Estimates for ideal, clean interfaces

* titanium silicon carbide (0001) grown on boron suboxide (0001): ML-predicted r2SCAN+rVV10 (remark: this method failed a lab check: work of separation) W_sep 4.86 J/m2
* Pc Ag2ZnSiS4(010) on I4/mmm Bi2O2Te(101): ML-predicted r2SCAN+rVV10 W_sep 0.56 J/m2
* LuMg(110) grown on YRh2(110): ML-predicted r2SCAN+rVV10 W_sep 3.65 J/m2
* manganese aluminum (001) grown on antimony trisulfide (101): ML-predicted r2SCAN+rVV10 (remark: this method failed a lab check: work of separation) W_sep 2.33 J/m2